scandium sesquioxide in #12, Zr substitutional on Sc (Zr$_\text{Sc}$) / ML-HSE06 hybrid DFT (remark: further charges may be stable) / E(+/0) - E$_{VBM}$: 4.80 eV